Neural-network predictions for possibly hypothetical materials (not calculations)

Formula  Space group  Method  Vibrational zero-point energy [meV per atom]
AlF3  R-3c  ML-r2SCAN+U  72.5
F8K2Mn3  #12  ML-r2SCAN+U  40.8
Ba3Cl8F8Sn3  #14  ML-r2SCAN+rVV10  34.7
AgC2O6Tl  #148  ML-DFT-r2SCAN  95
Bi2CaF8  #124  ML-DFT-r2SCAN  40.5
CdSc4As4S  R3m  ML-r2SCAN+rVV10  33.3
Cd3P4Zn2  #12  ML-r2SCAN+rVV10  32.8
MgMnTeO4  Pnma  ML-r2SCAN+U  61.6
AlO2Tl  #14  ML-DFT-r2SCAN  65.4
Rb2LiVSe4  P1  ML-r2SCAN+rVV10  28.1
Cr5CuBi4Te13  F-43m  ML-r2SCAN+rVV10  21.8
InCrSe3  Cmc21  ML-r2SCAN+rVV10  28.9
NaO8Pd6Sc  #200  ML-DFT-r2SCAN  61.9
Hg7Cu  Fm-3m  ML-DFT-r2SCAN  12.1
MgSrF6  R-3  ML-DFT-r2SCAN  45.2
Ba4As2Se  Pmn21  ML-DFT-r2SCAN  16.9
Ba3Ge4Mg2O14Zn  #8  ML-DFT-r2SCAN  66.0
As2O10Sn5  #2  ML-DFT-r2SCAN  58.1
KH2PO3  P21/c  ML-DFT-r2SCAN  135
Ca2NiO6P3  #127  ML-DFT-r2SCAN  71.5
BiFeZr  #102  ML-DFT-r2SCAN  26.0
Bi2Se5Te2  #31  ML-r2SCAN+rVV10  19.4
CsF6NpRb  #9  ML-DFT-r2SCAN  35.2
NaAc4AuO8  Cmmm  ML-DFT-r2SCAN  47.9